Output of a DFT surrogate for materials that may not exist (not calculations).

formula  space group  system  method  heat of solution with respect to the pure elemental solute [eV]
body-centered cubic niobium  -  dilute Ru solute  ML-r²SCAN  -1.14
body-centered cubic molybdenum  -  dilute Pt solute  ML-r²SCAN  0.33
Pt  R-3m  dilute Bi solute  ML-r2SCAN+rVV10  0.39
Fe (iron)  P4132  dilute Mn solute  ML-r²SCAN  0.23